Surrogate-model predictions for possibly hypothetical materials

| Crystal | Space group | Case | Method | c-axis phonon thermal conductivity kph [W/m·K] |
|---|---|---|---|---|
| GaS3Y | Ama2, orthorhombic | at 300 K | ML-r2SCAN+rVV10 | 3.17 |
| GeNpTe3 | R-3, rhombohedral | at 300 K | ML-r2SCAN+rVV10 | 0.98 |
| CCsFO3Sr | Pcca, orthorhombic | at 300 K | ML-r2SCAN meta-GGA | 0.97 |
| cadmium metasilicate | R-3c, rhombohedral | at 300 K | ML-r2SCAN+U | 7.7 |
| MgZnHf2O6 | R3 | at 300 K | ML-r2SCAN meta-GGA | 4.6 |
| GeO6Ti2 | C2/m, monoclinic | at 300 K | ML-r2SCAN+rVV10 | 10.6 |
| K2NaInP2 | Ibam | at 300 K | ML-r2SCAN+rVV10 | 2.70 |
| Cs2H6NaRh | P-3m1, trigonal | at 300 K | ML-r2SCAN meta-GGA | 3.49 |
| AsNZn3 | Pnma, orthorhombic | at 300 K | ML-r2SCAN+rVV10 | 1.26 |
| La6BeSi4PdO20 | C2/m | at 300 K | ML-r2SCAN meta-GGA | 2.38 |
| In2O5Sn | Pnnm, orthorhombic | at 300 K | ML-r2SCAN meta-GGA | 4.6 |
| O24Rb4S3Te3Ti2 | P3, trigonal | at 300 K | ML-r2SCAN+U | 0.56 |
| AsBSi2 | I-42d, tetragonal | at 300 K | ML-r2SCAN meta-GGA | 94 |
| BaB5O7F3 | Cmc21 | at 300 K | ML-r2SCAN meta-GGA | 1.27 |
| Ca2Se4Ti | C2/m, monoclinic | at 300 K | ML-r2SCAN+rVV10 | 1.87 |
| Ga2MgS6Si | I41/acd, tetragonal | at 300 K | ML-r2SCAN+rVV10 | 3.7 |
| Ge3O8Ti | Immm, orthorhombic | at 300 K | ML-r2SCAN meta-GGA | 23.4 |
| IrSi3As2 | P1 | at 300 K | ML-r2SCAN meta-GGA | 17.8 |
| Cd2SnGeP4 | I-4 | at 300 K | ML-r2SCAN+rVV10 | 13.6 |
| HS2 | P21, monoclinic | at 300 K | ML-r2SCAN+rVV10 | 0.98 |
| Bi2CaGeO6 | R-3, rhombohedral | at 300 K | ML-r2SCAN meta-GGA | 1.69 |
| Ba3NSb | P63/mmc, hexagonal | at 300 K | ML-r2SCAN+rVV10 | 2.58 |
| Nb2TiRuSn2 | I-42d | at 300 K | ML-r2SCAN meta-GGA | 10.4 |
| AuO3Y | P63/mmc, hexagonal | at 300 K | ML-r2SCAN meta-GGA | 18.3 |
| NaGaSiSe4 | I-4 | at 300 K | ML-r2SCAN+rVV10 | 1.33 |
| Ni5O8Sr3 | R-3m, rhombohedral | at 300 K | ML-r2SCAN+U | 4.1 |
| CdNa2O12P4 | P4/nbm, tetragonal | at 300 K | ML-r2SCAN meta-GGA | 2.16 |
| barium zirconium trisulfide | Pnma, orthorhombic | at 300 K | ML-r2SCAN+rVV10 | 1.54 |
| Br2NiO6 | C2/m, monoclinic | at 300 K | ML-r2SCAN+rVV10 | 2.09 |
| AsKMg | P4/nmm, tetragonal | at 300 K | ML-r2SCAN meta-GGA | 2.02 |
| Cs2CuH3 | P63/mmc, hexagonal | at 300 K | ML-r2SCAN+rVV10 | 1.37 |
| CsGe2NdS4Sb2 | R-3m, rhombohedral | at 300 K | ML-r2SCAN+rVV10 | 0.55 |